A fitted model's guesses for possibly hypothetical materials:

With ML-DFT-r2SCAN, we obtain for LiMgPdSn-type MnCoNiAl a real part of the dielectric function at 633 nm of 6.
Calculations on orthorhombic Y₂Pt₈B (Amm2) with ML-DFT-r2SCAN yield a real part of the dielectric function at 633 nm of -7.